Machine-learning estimates for possibly hypothetical materials (not simulated directly)

Within ML-r²SCAN, MgTa2Si4O14 [#38] is found to have a r2SCAN electronic dielectric constant of 2.91.
Within ML-r2SCAN+rVV10 with HSE06 band edges, Pm-3m CsCl(110) on P4/nmm SrTiN2(001) is found to have a VBO (CsCl − SrTiN2) of -3.65 eV.
Mn3PO4 [#164] was studied in ML-DD-r2SCANH with spin-orbit coupling, where its estimated electronic band gap equals 2.95 eV.
Within ML-r²SCAN, an isolated Ge solute atom in Nb (niobium metal) is found to have an E_sol relative to the pure solute element of -1.02 eV.
Within ML-r²SCAN, the (112) surface of MoRh2Cu [I-4m2] is found to have a work function of 4.89 eV.
Within ML-r²SCAN, Tm3Zn6Cd3Ga5Ni13 [#71] (remark: 4f levels left out) is found to have an estimated electronic band gap of 0.00 eV.
Within ML-r²SCAN, amorphous Sr56S37Ti7 oxynitride with 15% N (remark: a learned potential made the glass) is found to have an estimated bandgap with tail states of 2.89 eV.
non-crystalline Ge43Se43S14 (at.%) was studied in ML-r²SCAN (remark: a learned potential made the glass), where its ε(0) equals 14.8.
Within ML-r²SCAN, RaCa2Ge3O9 [#2] (300 K) is found to have a κ_lat without phonon-isotope scattering of 2.03 W/(m·K).
Within ML-r²SCAN, a (010) slab of Ta3Cu12As2 [#21] is found to have a work function of 4.68 eV.
Within ML-HSE, CsAlPH [#156] is found to have an estimated electronic band gap of 2.91 eV.
Within ML-r²SCAN, La3AlNi3Ge2C3 [#131] is found to have a ΔHf of -0.49 eV per atom.
amorphous Zn6Te55Se39 was studied in ML-r2SCAN with HSE06's shift (remark: a learned potential made the glass; this method failed a lab check), where its estimated Eg (Tauc) equals 0.67 eV.
MgHfInB3 [#166] was studied in ML-GGA-PBEsol, where its shear elastic modulus equals 65 GPa.
Within an ML model of the study of a defect (r2SCAN, against HSE06's band edges), Se-site F (F_Se) in Ba3ThSe7 [#44] (remark: further charges may be stable) is found to have a defect formation energy (DFE) with EF at the center of the band gap, under defect-favoring growth conditions of 1.19 eV.
Within ML-HSE, S-site F (F_S) in Pd3P2S8 (palladium thiophosphate) [#164] (remark: further charges may be stable) is found to have a (0/1-) defect level above the top of the valence band of 2.13 eV.
A (210) slab of HfSi (hafnium monosilicide) [#62] was studied in ML-RPBE, where its RPBE-calculated oxygen adsorption energy ΔE_O* equals -1.28 eV.
Within ML-r2SCAN+rVV10, CaY2HfSe6 [#5] is found to have a Tr(κL)/3 of the isotopically pure material at 300 K (BTE, r2SCAN functional) of 2.98 W/(m·K).
Within ML-r2SCAN+rVV10, monolayer InSe on Os(0001) is found to have an ideal work of separation (unrelaxed) of 2.15 J/m^2.
A (113) slab of MoReC [#12] was studied in ML-r²SCAN, where its surface energy σ equals 2.58 J/m^2.
In2Ge2TeS8 [#1] was studied in ML-r2SCAN and r2SCAN+rVV10, where its static dielectric constant ε0 equals 13.7.
A (110) slab of Pd6Au5Sb [#71] was studied in ML-RPBE, where its RPBE-calculated sulfur adsorption energy ΔE_S* equals -0.58 eV.
A (01-12) slab of Mg2Cu9In [#166] was studied in ML-r²SCAN, where its work function equals 4.14 eV.
Within ML-r²SCAN, amorphous SiO2/HfO2 with a mixed-oxide dipole layer (50% Ra, 50% Tl) (remark: a learned potential made the glass; this method failed a lab check; the HfO2 is largely crystalline) is found to have a threshold voltage shift of -1.298 V.